ML-r2SCAN meta-GGA gives Ca2PN3 (Cmc21) a band-gap shift per unit pressure of 17 meV/GPa.

ML-r2SCAN meta-GGA gives SrCo4Zn8 (I4/mmm, #139) a reflectance at 633 nm of 55.3 %.

ML-HSE06 hybrid DFT gives La3CdAu2Cl8F9 (P1, #1) a predicted fundamental gap including spin–orbit effects of 2.82 eV.

ML-r²SCAN+U predicts that Ba2InTaS6 (Fm-3m, #225) (temperature: 300 K) has a κ_ph of 1.66 W m-1 K-1.